Surrogate-model predictions for possibly hypothetical materials:

With ML-r2SCAN meta-GGA, we obtain for an YS contact on GaAs(100) an interface energy of 0.19 J/m². With ML-r2SCAN+rVV10, we obtain for a (111) slab of YIn₃O₆ (Ia3̄, #206) an ionization energy of 6.19 eV. Calculations on CrLiNa₂Br₆ (R3, #146) with ML-HSE06 hybrid DFT yield an estimated band gap of 3.22 eV. Calculations on the Cu₃Au(111)–1L TiS₃ interface with ML-r2SCAN+rVV10 with HSE06 band edges (remark: this method failed a lab check) yield an electron barrier of 0.19 eV. Calculations on Mo3Ga2 (P4/mbm) with ML-r2SCAN meta-GGA yield a phonon-limited resistivity at 300 K of 49 μΩ cm. With ML-r2SCAN meta-GGA, we obtain for Li4Ag2SbP (Amm2) a formation energy of -0.51 eV/atom. With ML-r2SCAN meta-GGA, we obtain for SrAg2In2 (C2/m) a plasma frequency of 5.12 eV. With ML-r2SCAN meta-GGA, we obtain for TiTaN3 (Ibca) a formation energy of -1.42 eV/atom. With ML-r2SCAN+rVV10, we obtain for a (112̄0) slab of TbSBr (R3m, #160) a surface energy of 0.71 J/m2. With ML-r2SCAN meta-GGA, we obtain for AlHf4N3 (P63/mmc) an estimated band gap of 0.00 eV. With ML-r2SCAN+rVV10 with HSE06 band edges, we obtain for the WSi₂(110)–1L PtSe₂ interface (remark: this method failed a lab check) an electron barrier of 0.91 eV. With ML-r2SCAN+rVV10 with HSE06 band edges, we obtain for Fm-3m Mg2Sn(110) on Fd-3m Si(100), fit 4 a valence offset (film less substrate) of 0.62 eV. With ML-r2SCAN+rVV10, we obtain for Ca₆AsP₂Cl₃ (C2/m, #12) a mean electron effective mass of 0.49 m_e. With ML-r2SCAN+U, we obtain for LiCu₂Ge₂PbO₈ (Pbca, #61) a mean electron effective mass of 8.1 m_e. With ML-r2SCAN meta-GGA, we obtain for a (001) slab of CuPtMg₂ (P4/mmm, #123) a work function of 3.95 eV. Calculations on the a-Al₂O₃–largely disordered RuSr interface with ML-r2SCAN meta-GGA (remark: a learned potential made the glass; this method failed a lab check) yield an effective work function of 3.20 eV.